Estimates, from a fitted model

Columns: ML-estimated thermal conductivity [W/(m K)]; ML-estimated formation energy [eV per atom]; ML-estimated bulk modulus [GPa]; ML-estimated melting point [K]
neodymium indium gallium oxide Nd3In0.05Ga4.95O12: 6.0 -2.87 160 1981
zirconium titanium cobalt antimonide Zr0.26Ti0.74CoSb: 13.8 -0.69 130 1745
sodium magnesium antimonide NaMg4Sb3: 2.14 -0.51 31 1130
Ag2CdSnSe4: 0.80 -0.38 45 1084
manganese nickel phosphide MnNi10P3: 5.8 -0.45 190 1357
CoPO3: 4.10 -2.03 90 1319
Ba3Ag2Ge2Se8: 0.486 -1.16 37 1225
Ca7P6Ge: 2.06 -1.18 54 1705
hafnium phosphide Hf3P4: 5.2 -1.25 130 2277
Y2NiAl3.76Pd0.24Ge2: 16.8 -0.74 90 1461
ReI4: 1.00 -0.12 14 686
Ag8Ge2Te6S: 0.232 -0.14 37 886
lithium zinc silicide LiZn0.6Si0.4 [Fd-3m]: 14.3 -0.28 50 1031
scandium terbium sulfide ScTb3S6: 1.46 -2.32 80 1812
Sc2AsS [R-3m]: 25.9 -1.86 90 2324
tin selenide SnSe3: 1.53 -0.36 27 851